Formula & Space group & Case & Theory & Remark & Result \\
\hline
Ti$_{5}$Si$_{4}$(001)/GeS(100) interface & - & - & ML-r2SCAN+rVV10 & this method failed a lab check & work of separation W$_{sep}$ 1.96 J/m2 \\
Y$_{4}$P$_{2}$Te & No. 166 & - & ML-r2SCAN & - & orientation-averaged linear expansion coefficient α(300 K) 10.3 ppm/K \\
TbHg(111)/SiO$_{2}$(100) (I-42d) & - & - & ML-r2SCAN+rVV10 with HSE06 band edges & this method failed a lab check; 4f levels left out & n-type SBH 2.43 eV \\
Zn$_{3}$V$_{2}$Ti$_{4}$O$_{14}$ & No. 15 & - & ML-HSE06 & - & estimated VBM–CBM gap 2.59 eV \\
VNi6Al & Fm-3m & (110) surface & ML-r2SCAN & - & DFT-r2SCAN OOH adsorption energy 2.30 eV \\
crystalline IrMo/a-HfO$_{2}$ interface, with 2 interfacial O atoms per nm² & - & - & ML-r2SCAN & a learned potential made the glass & unrelaxed W$_{sep}$ 2.91 J/m2 \\
InAsSb (Sb content 25%)/InP interface, coherently strained to (001)-oriented InAs$_{0.25}$P$_{0.75}$ & - & - & ML-HSE06 with spin–orbit coupling & this method failed a lab check & E$_{v}$(InAs$_{0.75}$Sb$_{0.25}$) - E$_{v}$(InP) 0.85 eV \\
monolayer TiS$_{3}$ supported on Cu(100) & - & - & ML-r2SCAN+rVV10 & - & unrelaxed work of adhesion 1.55 J/m2 \\
PtRe/a-ZrO$_{2}$ interface & - & - & ML-r2SCAN & a learned potential made the glass & unrelaxed W$_{sep}$ 2.05 J/m2 \\
LuTa$_{3}$O$_{9}$ & No. 11 & interstitial Sc atom (Sc$_{i}$) & an ML model of the study of a defect (r2SCAN, against HSE06's band edges) & further charges may be stable & defect formation energy E$_{f}$ (E$_{F}$ at midgap, most favorable chemical potentials) -2.68 eV \\
Sr$_{4}$Be$_{2}$Sc$_{6}$O$_{3}$(BO$_{3}$)$_{8}$ & No. 155 & - & ML-r2SCAN & - & optical permittivity ε$_{opt}$ 3.12 \\
a-Ga$_{0.8}$Sm$_{0.2}$O$_{1.5}$/InP stack & - & - & ML-r2SCAN with hybrid band edges & a learned potential made the glass; this method failed a lab check; 4f levels left out & E$_{c}$(Ga$_{0.8}$Sm$_{0.2}$O$_{1.5}$) - E$_{c}$(InP) 0.99 eV \\
crystalline Hf$_{3}$MoC$_{4}$/a-Al$_{2}$O$_{3}$ interface, with 7 interfacial O atoms per nm² & - & - & ML-r2SCAN & a learned potential made the glass; this method failed a lab check & EWF 4.27 eV \\
Ga$_{2}$Fe$_{2}$C$_{3}$ & No. 166 & - & ML-HSE06 & - & estimated VBM–CBM gap 0.00 eV \\
Pt2CaTe6 & C2/m & - & ML-r2SCAN+rVV10 & - & ΔH$_{f}$ -0.59 eV per atom \\
NaCaP$_{3}$O$_{9}$ & No. 188 & - & ML-r2SCAN & - & bulk modulus B$_{0}$ 61 GPa \\
Na$_{6}$Mg$_{4}$U$_{2}$Se$_{9}$S$_{3}$ & No. 146 & - & ML-r2SCAN & - & effective mass of holes 12.6 m₀ \\
CsRbZrPb & Pnma & (100) surface & ML-r2SCAN & - & ionization potential (IP) 1.77 eV \\
Lu(OH)$_{2}$Cl & No. 11 & - & ML-r2SCAN+rVV10 & - & effective mass of holes 1.62 m₀ \\
Zn3Sc on amorphous HfO2 & - & - & ML-r2SCAN & a learned potential made the glass; this method failed a lab check & EWF 3.49 eV \\
NaBaCuSiTe4 & I-4 & (100) surface & ML-r2SCAN & - & ionization potential (IP) 4.94 eV \\
ZnSe/AlGaAs (Al content 87.5%) interface, coherently strained to (110)-oriented GaAs & - & - & ML-HSE06 with spin–orbit coupling & this method failed a lab check & E$_{v}$(ZnSe) - E$_{v}$(Al$_{0.875}$Ga$_{0.125}$As) -0.58 eV \\
Al2SnTe & I-42d & - & ML-r2SCAN & - & estimated VBM–CBM gap 1.23 eV \\
Ca$_{4}$AuSb$_{3}$ & No. 12 & - & ML-r2SCAN & - & bulk modulus B$_{0}$ 40.8 GPa \\
AlSbO4 & I41md & at 300 K & ML-r2SCAN & - & lattice contribution to thermal conductivity in the isotopically pure limit 30.6 W/m-K \\
amorphous aluminum niobium tungsten oxide (Al$_{0.9}$Nb$_{0.06}$W$_{0.04}$O$_{1.62}$) & - & - & ML-r2SCAN+rVV10 & a learned potential made the glass & Young's modulus (Y) 151 GPa \\
NdCoSb$_{2}$ & No. 129 & - & ML-r2SCAN & without LO-TO splitting & highest optical phonon frequency at Γ 209 cm^-1 \\
amorphous tin gallium tungsten zirconium oxide (Ga/(Sn+Ga+W+Zr) = 0.21, W/(Sn+Ga+W+Zr) = 0.04, Zr/(Sn+Ga+W+Zr) = 0.03) & - & - & ML-r2SCAN+rVV10 & a learned potential made the glass & Young's modulus (Y) 126 GPa \\
KSmS$_{2}$(10-14)/Rb$_{2}$PbCl$_{6}$(111) interface & - & - & ML-r2SCAN+rVV10 with HSE06 band edges & 4f levels left out & E$_{v}$(KSmS$_{2}$) - E$_{v}$(Rb$_{2}$PbCl$_{6}$) 1.75 eV \\
Zn$_{2}$Cd$_{6}$HgSe$_{9}$ & No. 9 & - & ML-r2SCAN+rVV10 & - & directionally averaged lattice thermal conductivity κ$_{l}$ at 300 K for a monoisotopic composition (Peierls–Boltzmann equation, r2SCAN) 1.39 W/m-K \\
HfPd$_{3}$/InGaAs$_{2}$(001) stack & - & - & ML-r2SCAN with HSE06 band edges & this method failed a lab check & n-type SBH 0.02 eV \\
Ru$_{5}$Si$_{3}$(100)/Ge$_{2}$Sb$_{2}$Te$_{5}$(0001) interface, fit 2 & - & - & ML-r2SCAN+rVV10 & this method failed a lab check & work of separation W$_{sep}$ 2.13 J/m2 \\